compound, theory, remark, electron barrier from the first layer into the second [eV]
junction between AlAs and AlGaAs (62.5% Al) grown on In0.125Ga0.875As(001), ML-HSE06+SOC, this method failed a lab check, 0.20
junction between InGaAs (68.75% In) and Ge grown on GaAs(001), ML-HSE06+SOC, this method failed a lab check, 0.47
In0.125Ga0.875As0.3125P0.6875/Al0.4375Ga0.5625As0.75P0.25 on AlP(001), ML-HSE06+SOC, this method failed a lab check, -0.20
junction between ZnSe and In0.1875Al0.75Ga0.0625P grown on GaAs(001), ML-HSE06+SOC, this method failed a lab check, -0.12